Rough figures, taken from calculations and perturbed at random.

Note on Si0.09375Ge0.90625/Si0.6875Ge0.21875Sn0.09375 on Ge(001): valence-band offset (Si0.09375Ge0.90625 minus Si0.6875Ge0.21875Sn0.09375) with approximate HSE06 with spin–orbit coupling is 0.5 eV.
The table lists the approximate HSE06 with spin–orbit coupling valence-band offset (Si0.0625Ge0.9375 minus AlAs0.875Sb0.125) for SiGe (Ge content 93.75%)/AlAsSb (Sb content 12.5%) (substrate: Ge(110)) as 0.9 eV.
Here the valence-band offset (Al0.0625Ga0.9375Sb minus AlP0.125Sb0.875) for AlGaSb (Al content 6.25%)/AlPSb (Sb content 87.5%) (substrate: Al0.0625Ga0.9375Sb(001)) is given by approximate HSE06 with spin–orbit coupling as about 0.4 eV.
In approximate HSE06 with spin–orbit coupling, the valence-band offset (In0.3125Al0.6875As0.875Sb0.125 minus In0.1875Al0.8125As0.75Sb0.25) associated with In0.3125Al0.6875As0.875Sb0.125/In0.1875Al0.8125As0.75Sb0.25 (substrate: InP(001)) is 0.02 eV.
If you need the valence-band offset (Si0.96875Ge0.03125 minus Si0.25Ge0.75) for Si0.96875Ge0.03125/Si0.25Ge0.75 on Si0.25Ge0.75(001), approximate HSE06 with spin–orbit coupling gives about -0.5 eV.
The valence-band offset (MgS0.1875Se0.8125 minus Hg0.5625Mg0.4375S) obtained with approximate HSE06 with spin–orbit coupling for MgSSe (Se content 81.25%)/HgMgS (Hg content 56.25%) (substrate: Hg0.5625Mg0.4375S(001)) is -0.5 eV.
The approximate dielectric-dependent hybrid with spin–orbit coupling result for the valence-band offset (CaZrO3 minus CaHfO3) of CaZrO3/CaHfO3 on CaZrO3(001) is -0.08 eV.
The valence-band offset (AlSb minus ZnTe) for AlSb/ZnTe (substrate: Hg0.25Cd0.75Se(110)), according to approximate HSE06 with spin–orbit coupling, is 0.55 eV.
With approximate HSE06 with spin–orbit coupling, the valence-band offset (Zn0.25Mg0.75Se minus CdS) for ZnMgSe (Zn content 25%)/CdS (substrate: InP(110)) is about -0.10 eV.
Approximate HSE06 with spin–orbit coupling valence-band offset (Al0.875Ga0.125As0.6875P0.3125 minus In0.4375Ga0.5625P) for Al0.875Ga0.125As0.6875P0.3125/InGaP (In content 43.75%) (substrate: GaAs(110)): -0.16 eV.
Question: For SrSn0.75Ti0.25O3/PbTiO3 on SrSn0.75Ti0.25O3(001), what is the valence-band offset (SrSn0.75Ti0.25O3 minus PbTiO3) in approximate dielectric-dependent hybrid with spin–orbit coupling? Answer: about -1.71 eV.
With the approximate HSE06 with spin–orbit coupling functional, the valence-band offset (Al0.1875Ga0.8125N minus In0.25Al0.75N) for AlGaN (Al content 18.75%)/InAlN (In content 25%) (substrate: GaN(0001)) (remark: this method failed a lab check: barrier for holes) works out to 0.3 eV.
We consider β-Al0.75In0.5Ga0.75O3/β-Al0.5In0.25Ga1.25O3 (substrate: β-Al0.5In0.25Ga1.25O3(010)) (remark: this method failed a lab check: barrier for holes), for which the approximate dielectric-dependent hybrid with spin–orbit coupling valence-band offset (β-Al0.75In0.5Ga0.75O3 minus β-Al0.5In0.25Ga1.25O3) is about 0.0 eV.
